{"compound": "SnAg₄Cu₂Zn", "space_group": "P3̄", "method": "ML-DFT-r2SCAN", "elastic constant C33 [GPa]": 151}
{"compound": "GaMgS₂", "space_group": "Pna2₁", "method": "ML-DFT-r2SCAN", "electron effective mass along c [m_e]": 0.54}
{"compound": "K2Er2Ta4VO16", "space_group": "P1", "method": "ML-r²SCAN+U", "spacing of the two lowest conduction bands in the spin channel of the CBM [eV]": 0.13}
{"compound": "NaLiAs2S4", "space_group": "C2", "method": "ML-r²SCAN shifted to the HSE06 gap", "direct absorption onset at α = 10 μm⁻¹ [eV]": 2.69}
{"compound": "RbEuCd₂SbPb₂Br₁₄", "space_group": "P1", "method": "ML-r²SCAN+rVV10", "volume per atom [Å³ per atom]": 34.2}
{"compound": "Sr4La2PaV2O13", "space_group": "P-4m2", "method": "ML-DFT-r2SCAN", "energy advantage of parallel spin alignment over the best alternative arrangement [meV per magnetic atom]": -4}
{"compound": "RuCr₂V₃", "space_group": "P4/mmm", "method": "ML-DFT-r2SCAN", "density of states at the Fermi energy [per eV per atom]": 0.517}
{"compound": "FeMgLaGe₂", "space_group": "I4̄m2", "method": "ML-DFT-r2SCAN", "smallest intraband plasma frequency [eV]": 1.39}
{"compound": "Ba₄Sb₂Te", "space_group": "I4̄2d", "method": "ML-r²SCAN+rVV10 and r²SCAN", "maximum longitudinal g coefficient [mV m/N]": 28}
{"compound": "Ca₂Zn₁₀GaPRh", "space_group": "R3̄m", "method": "ML-DFT-r2SCAN", "ε2^inter(3 eV)": 15.6}
{"compound": "RuGaSc₂", "space_group": "Fm3̄m", "method": "ML-DFT-r2SCAN", "⟨ε2^inter⟩ (800–2500 nm)": 25.5}
{"compound": "Ta₃TiC₄", "space_group": "Pm3̄m", "method": "ML-DFT-r2SCAN", "ε2^inter(3 eV)": 7.9}
{"compound": "PbMnK₂Cl₆", "space_group": "P2₁/c", "method": "ML-r²SCAN+rVV10 shifted to the HSE06 gap", "direct absorption onset at α = 10 μm⁻¹ [eV]": 4.84}
{"compound": "Pt2P", "space_group": "P63/mmc", "method": "ML-DFT-r2SCAN", "intensity reflection coefficient at 633 nm [%]": 58.4}
{"compound": "YNi₂Se₄", "space_group": "C2/m", "method": "ML-DFT-r2SCAN", "smallest intraband plasma frequency [eV]": 1.71}
{"compound": "Li₄VO₅H", "space_group": "Pnma", "method": "ML-r²SCAN shifted to the HSE06 gap", "n(589 nm)": 1.78}